Estimates from a network trained on simulations for possibly hypothetical materials

Crystal, Space group, Case, Theory, Remark, E(0/+) - E_VBM [eV]
CsRb3Na4Ni3P8Pt, Cm, Na on P's site, ML-DFT-HSE06, further charges may be stable, 0.43